# Estimates from a network trained on simulations for known or invented materials (not calculations)

a-Ta–Zr–Al–O (21.8 at.% Ta, 6.9 at.% Zr, 1.2 at.% Al and 70.1 at.% O) by ML-DFT-r2SCAN (remark: a learned potential made the glass) => εs 19
InGa2AlSb4 [P-42m], (101) surface by ML-r2SCAN+rVV10 => E_surf 0.7 J m⁻²
CaZnInAg2Ge2Mo3 [P2/m, no. 10] by ML-DFT-r2SCAN => bulk modulus K 114 GPa
TlAuZr [F-43m, no. 216], Tl interstitial migration, ion charge: 1, path: the easiest by ML-HSE06 on a learned potential's paths => migration energy barrier 0.9 eV
amorphous Ge27Si12S52Te9 by an ML model of a learned potential => density 2.9 g cm⁻³
Ir2SnGaNa [P63/mmc, no. 194] by ML-PBEsol+SOC => electrical resistivity at 300 K 30 μΩ-cm
Sn2Ga2BaO7 [I4/mmm, no. 139] by ML-DFT-r2SCAN (remark: without LO-TO splitting) => highest phonon wavenumber at q = 0 (without LO–TO splitting) 697 1/cm
amorphous In0.6Ca0.4O1.3 on GaN by ML-r2SCAN with hybrid band edges (remark: a learned potential made the glass; this method failed a lab check) => conduction-edge offset (In0.6Ca0.4O1.3 relative to GaN) -0.9 eV
Ni3W2SeO12 [Pca21] by ML-r2SCAN+U and HSE06 => electronic contribution to the dielectric constant 4.3
SbGaS2 [I-42d], Sb migration by the vacancy mechanism, charge: 1, path: the easiest by ML-HSE06 on a learned potential's paths => migration energy barrier 0.7 eV
bilayer Sr2CuO2Br2 by ML-r2SCAN+rVV10 (remark: this method failed a lab check) => ideal work of separation 0.30 J m⁻²
a-Si–La–Te–O–N (15.5 at.% Si, 12.2 at.% La, 8.3 at.% Te, 60.1 at.% O and 3.8 at.% N) by ML-r2SCAN with HSE06's shift (remark: a learned potential made the glass; this method failed a lab check) => predicted E_Tauc 4.2 eV
BaTiO3/LaGa0.5In0.5O3 on PbSnO3(001) by an ML model of a dielectric-dependent hybrid+SOC (remark: this method failed a lab check) => ΔEc (LaGa0.5In0.5O3 relative to BaTiO3) 1.7 eV
KTlZrF6 [P312] by ML-DFT-r2SCAN => hole effective mass 2.4 mₑ
Li2C5O5·2H2O [C2/c, no. 15] by ML-r2SCAN+rVV10 (remark: without LO-TO splitting) => highest phonon wavenumber at q = 0 (without LO–TO splitting) 3467 1/cm
La6Ge2AsTe3 [C2/m, no. 12], neutral Te vacancy, Te-rich chemical potentials by ML-r2SCAN+rVV10 => formation enthalpy 4.6 eV
Ga0.5In0.5Sb/ZnTe heterojunction, strained to GaSb (001) by ML-HSE06+SOC (remark: this method failed a lab check) => ΔEv (In0.5Ga0.5Sb relative to ZnTe) 0.9 eV
SbFeO4 [I41md, no. 109], temperature: 300 K by ML-r2SCAN+U => lattice thermal conductivity κl in the absence of isotopic disorder 22 W/(m·K)
VBa5N5 [C2/m, no. 12] by ML-DFT-r2SCAN => electrical resistivity at 300 K 124 μΩ-cm
bilayer CrSeS4 by ML-r2SCAN+rVV10 (remark: this method failed a lab check) => ideal work of separation 0.31 J m⁻²
a-Al–B–O (24.8 at.% Al, 15.2 at.% B and 60 at.% O) by ML-r2SCAN+rVV10 (remark: a learned potential made the glass) => E 111 GPa
Hf7Mn5Sn8Te14Pd6 [P4/mmm, no. 123] by ML-DFT-r2SCAN => plasma energy ħω_p 2.1 eV
Ga5IrZr3 [P-62m, no. 189] by ML-DFT-r2SCAN => bulk modulus K 139 GPa
AgInN2 [P42/m] by ML-HSE06+D3 => predicted energy gap 1.3 eV
Al (110) grown on MgAu (110) by ML-r2SCAN+rVV10 (remark: this method failed a lab check) => work of separation W_sep 1.8 J m⁻²
WV2SnSrO11 [Cmc21, no. 36] by ML-DFT-HSE06 => electronic contribution to the dielectric constant 3.8
Ni3Co on amorphous ZrO2 with 7 O/nm² between them by ML-DFT-r2SCAN (remark: a learned potential made the glass) => unrelaxed interfacial separation energy per unit area 2.7 J m⁻²
Al (110) contact to KLaO2 (10-14) by ML-r2SCAN+rVV10 with HSE06 band edges (remark: this method failed a lab check) => n-type Schottky barrier height 1.4 eV
CuBr (110) grown on YMg (110) by ML-r2SCAN+rVV10 (remark: this method failed a lab check) => work of separation W_sep 2.1 J m⁻²
V3Ti9N4O2 [R3, no. 146] by ML-DFT-r2SCAN => electrical resistivity at 300 K 76 μΩ-cm
Ir12Fe3V(100) [P4/mmm, no. 123] by ML-DFT-PBEsol => work function 5.0 eV
MgGa3 [Pm-3m], (110) surface by ML-DFT-r2SCAN => work function 4.1 eV